Ca3DyPaPdO8 (Pmmm) by ML-r2SCAN meta-GGA -> Young's modulus 148 GPa
orthorhombic rubidium bismuth fluoride (RbBiF4) (#62) by ML-r2SCAN meta-GGA -> r2SCAN gap without the coupling 5.18 eV
rhombohedral CdGa4P4S (#160), (11-20) surface plane by ML-r2SCAN meta-GGA -> tensile surface stress averaged over directions 0.60 N/m
TlB3O6 (P21/c), at 300 K by ML-r2SCAN meta-GGA -> median lifetime (heat carriers) 2.81 ps